## Ge/In0.75Al0.25As on InP(001)
ML-HSE06 + SOC results
estimated E_g(In0.75Al0.25As): 0.9 eV

## junction between InGaAs (In content 81.25%) and In0.125Ga0.875As0.75P0.25 grown on Zn0.25Cd0.75Se(001)
ML-HSE06 + SOC results
estimated E_g(In0.125Ga0.875As0.75P0.25): 0.55 eV

## InP/In0.625Ga0.375As on GaAs(001)
ML-HSE06 + SOC results
estimated E_g(In0.625Ga0.375As): 0.60 eV

## junction between Si and SiGe (Ge content 53.125%) grown on Ge(001)
ML-HSE06 + SOC results
estimated E_g(Si0.46875Ge0.53125): 0.7 eV

## junction between In0.125Al0.8125Ga0.0625N and InAlN (In content 18.75%) grown on Al0.5Ga0.5N(0001)
ML-HSE06 + SOC results
estimated E_g(In0.1875Al0.8125N): 3.8 eV

## junction between GaAsSb (Sb content 43.75%) and Al0.375Ga0.625As0.875Sb0.125 grown on Si(001)
ML-HSE06 + SOC results
estimated E_g(Al0.375Ga0.625As0.875Sb0.125): 1.2 eV

## junction between InGaSb (In content 50%) and ZnMgTe (Zn content 31.25%) grown on In0.25Al0.75Sb(001)
ML-HSE06 + SOC results
estimated E_g(Zn0.3125Mg0.6875Te): 2.5 eV

## AlAs0.3125Sb0.6875/In0.5625Ga0.4375P0.5Sb0.5 on In0.375Ga0.625Sb(110)
ML-HSE06 + SOC results
estimated E_g(In0.5625Ga0.4375P0.5Sb0.5): 0.30 eV

## Si0.875Ge0.0625Sn0.0625/Si0.28125Ge0.71875 on Si0.25Ge0.75(001)
ML-HSE06 + SOC results
estimated E_g(Si0.28125Ge0.71875): 0.9 eV

## junction between CdSe and Zn0.4375Cd0.0625Mg0.5Te grown on CdTe(001)
ML-HSE06 + SOC results
estimated E_g(Zn0.4375Cd0.0625Mg0.5Te): 2.1 eV

## GaSb/Al0.125Ga0.875As0.5625Sb0.4375 on AlP(001)
ML-HSE06 + SOC results
estimated E_g(Al0.125Ga0.875As0.5625Sb0.4375): 0.8 eV

## In0.5Al0.5As0.8125Sb0.1875/Al0.125Ga0.875Sb on InAs(001)
ML-HSE06 + SOC results
estimated E_g(Al0.125Ga0.875Sb): 0.7 eV

## junction between SiGe (Ge content 96.875%) and SiGe (Ge content 43.75%) grown on Si(001)
ML-HSE06 + SOC results
estimated E_g(Si0.5625Ge0.4375): 0.8 eV

## junction between AlGaAs (Al content 31.25%) and In0.4375Al0.375Ga0.1875As0.75Sb0.25 grown on InP(110)
ML-HSE06 + SOC results
estimated E_g(In0.4375Al0.375Ga0.1875As0.75Sb0.25): 1.0 eV

## Al0.375Ga0.625P/Al0.9375Ga0.0625P on GaP(001)
ML-HSE06 + SOC results
estimated E_g(Al0.9375Ga0.0625P): 2.2 eV

## junction between GaAsSb (Sb content 68.75%) and In0.6875Al0.3125As0.875Sb0.125 grown on InP(001)
ML-HSE06 + SOC results
estimated E_g(In0.6875Al0.3125As0.875Sb0.125): 0.8 eV

## junction between GaP and In0.125Al0.875As0.25P0.75 grown on InAs0.5Sb0.5(001)
ML-HSE06 + SOC results
estimated E_g(In0.125Al0.875As0.25P0.75): 0.49 eV

## GaAs0.625P0.375/Si0.125Ge0.875 on Si0.875Ge0.125(001)
ML-HSE06 + SOC results
estimated E_g(Si0.125Ge0.875): 0.62 eV

## AlAs0.375P0.625/Ge on AlAs(001)
ML-HSE06 + SOC results
estimated E_g(Ge): 0.7 eV

## junction between SiGe (Ge content 81.25%) and SiGe (Ge content 65.625%) grown on Ge0.875Sn0.125(001)
ML-HSE06 + SOC results
estimated E_g(Si0.34375Ge0.65625): 0.45 eV

## junction between In0.5Al0.5As0.4375Sb0.5625 and InAsP (P content 18.75%) grown on InAs0.25P0.75(110)
ML-HSE06 + SOC results
estimated E_g(InAs0.8125P0.1875): 0.54 eV

## junction between ZnSeTe (Te content 25%) and InAlP (In content 62.5%) grown on Ge(110)
ML-HSE06 + SOC results
estimated E_g(In0.625Al0.375P): 2.0 eV

## In0.0625Ga0.9375As/Zn0.8125Mg0.1875S0.1875Se0.8125 on GaAs(001)
ML-HSE06 + SOC results
estimated E_g(Zn0.8125Mg0.1875S0.1875Se0.8125): 2.6 eV

## junction between InAlN (In content 25%) and AlGaN (Al content 43.75%) grown on GaN(0001)
ML-HSE06 + SOC results
estimated E_g(Al0.4375Ga0.5625N): 4.0 eV